Estimated by a model fitted to DFT

When an interstitial N atom and one Cr atom in an interstitial position on neighbouring sites in monoclinic HfO2 is calculated with ML-predicted HSE06, the binding energy of the complex formed via Cr_i(+1) + N_i(-1) → Cr_i–N_i(0) is 1.31 eV.

We ran surrogate HSE06 on Cl occupying one O site directly beside one C atom in place of a host O atom in bixbyite In2O3 (remark: shallow levels aren't counted) and found that its (+1/0) level measured from the valence band maximum is 2.56 eV.

We ran surrogate HSE06 on an extra, interstitial H atom paired with an extra, interstitial N atom in m-ZrO2 (remark: shallow levels aren't counted) and found that its E(+2/0) − E_VBM is 2.13 eV.

When Te on Si's site next to interstitial Fe in silicon is calculated with ML-HSE06, the neutral complex dissociation energy is 0.43 eV.

When a complex of the Ta_Si substitutional defect and Sn substituting for Si at nearest-neighbour separation in β-Si3N4 is calculated with surrogate HSE06, the association energy for Sn_Si(0) + Ta_Si(-1) → Sn_Si–Ta_Si(-1) is 1.45 eV.

When interstitial H immediately neighbouring a single Mn interstitial in beta-Ga2O3 is calculated with ML-estimated HSE06, the binding energy (positive if they attract) (between neutral defects) is 0.23 eV.

We ran ML-estimated HSE06 on substitutional N on the Si site paired with H at an interstitial site at nearest-neighbour distance in 4H-SiC [P63mc] and found that its association energy for N_Si(+1) + H_i(+1) → N_Si–H_i(+2) is 0.91 eV.

We ran ML-HSE06 on Ga on O's site next to Mg on Si's site in α-quartz SiO2 and found that its binding energy in the neutral charge state is 6.69 eV.

We ran ML-HSE06 on the Fe_i defect directly beside B on the W sublattice in 2H-WSe2 (remark: shallow levels aren't counted) and found that its distance of the +1/0 level below the conduction band is 1.26 eV.

When the W_Ge-N_i complex in rutile GeO2 is calculated with ML-HSE06 (remark: shallow levels aren't counted), the transition level above valence band (+1/0) is 3 eV.

When the C interstitial in the first coordination shell of an interstitial Mn atom in C [Fd-3m] is calculated with ML-HSE06, the energy lowering upon pairing, C_i(0) + Mn_i(+1) → C_i–Mn_i(+1) is 4.79 eV.

We ran ML-predicted HSE06 on a complex of a N atom occupying an O site and a Si vacancy in orthorhombic Si2N2O (remark: shallow levels aren't counted) and found that its thermodynamic +2/+1 level above the valence band is 1.21 eV.

We ran ML-HSE06 on Nb on Ti's site next to Se on O's site in anatase (TiO2) and found that its binding energy (positive if they attract) (Nb_Ti(+1) + Se_O(0) → Nb_Ti–Se_O(+1)) is -0.11 eV.

When the Mg_B-Sr_B pair in h-BN is calculated with surrogate HSE06, the binding energy of the pair in charge state +1 is 2.22 eV.

When the nearest-neighbour pair of an extra Co atom between lattice sites and one Ge atom in place of a host Y atom in bixbyite Y2O3 is calculated with ML-predicted HSE06 (remark: shallow levels aren't counted), the ε(-2/-3) − E_V is 5.27 eV.

When vacancy-mediated antimony diffusion in CaF2 [Fm-3m] (fluorite-type, on Ca's site, paired with a vacancy of Ca, charge +1) is calculated with ML-estimated r2SCAN, the activation energy for migration is 2.36 eV.

We ran surrogate HSE06 on a nearest-neighbor pair of substitutional indium on the aluminum sublattice and chlorine replacing an oxygen atom in α-Al2O3 (remark: shallow levels aren't counted) and found that its ε(+1/-1) referenced to the valence band edge is 6.93 eV.

We ran estimated HSE06 on C substituting for O paired with a Sb atom occupying a Sn site in rutile SnO2 [P42/mnm] (remark: shallow levels aren't counted) and found that its position of the +5/+3 level above the VBM is 1.23 eV.

We ran surrogate r2SCAN on migration of interstitial O in TiSi2 [Fddd] (C54) and found that its migration enthalpy is 1.05 eV.

We ran surrogate HSE06 on the Al_La substitutional defect next to substitutional Nb on the La site in hexagonal La2O3 and found that its binding energy of the -1 complex is 0.32 eV.

We ran ML-HSE06 on Ag replacing a Zn atom paired with interstitial C in wurtzite ZnO (remark: shallow levels aren't counted) and found that its energy of the +1/0 transition above the valence band top is 1.65 eV.

When Zn on Zr moving with a neighbouring V_Zr in rock-salt ZrN is calculated with surrogate r2SCAN, the migration enthalpy is 3.42 eV.